According to ML-r²SCAN, orthorhombic Li<sub>3</sub>AgF<sub>4</sub> in Pmn2<sub>1</sub>, orthorhombic has a m<sub>e</sub>*[001] of 0.7 mₑ. According to ML-r²SCAN, BaLi2SbSe3S2 in P-1 has a m<sub>e</sub>*[001] of 0.9 mₑ.